These calculated values have been blurred a little, so none is exact

* garnet Y<sub>3</sub>Al<sub>5</sub>O<sub>12</sub>, vanadium hopping between interstitial positions, 2+ charge state, unpaired electrons: 3: approximate HSE06 three-dimensional migration energy 0.97 eV